Values estimated by a neural network for materials that may not exist.

In7P3 (space group C2/m) / ML-r2SCAN meta-GGA / absorption of a small sphere in water (400 to 700 nm): 10.8 μm²/μm³
O6RhSr2V (space group Fm-3m) / ML-r2SCAN meta-GGA / universal anisotropy index: 0.174
indium tribromide (space group P312) / ML-HSE06 hybrid DFT / refractive index: 1.95
InIrTi4 (space group C2/m) / ML-r2SCAN meta-GGA / Poisson ratio: 0.286
trimagnesium diarsenate (space group C2/c) / ML-r2SCAN meta-GGA / electron Frohlich coupling: 1.96
Ca2Ir2Sn (space group C2/c) / ML-r2SCAN meta-GGA / colour CIELAB (L*): 73.3
CaMgP2Se6 (space group R3) / ML-r²SCAN+rVV10 and r²SCAN / largest thickness coupling k2: 0.16 %
InPtYb2 (space group P4/mmm) / ML-r2SCAN meta-GGA / magnetic moment: 0.000 μB per atom
HfNiRh2Zn (space group P4/mmm) / ML-r2SCAN meta-GGA / volume: 14.1 Å³ per atom
Pa-3 RuTe2(100) on top of P-3m1 HfTe2(0001) / ML-r²SCAN+rVV10 / shortest distance across: 3.42 Å
YMgIn4Cu (space group P312) / ML-r2SCAN meta-GGA / states at the Fermi level: 0.367 per eV per atom
MgS4Se2V3Zn2 (space group Cm) / ML-r²SCAN+rVV10 / distance to the next valence band of its spin: 0.033 eV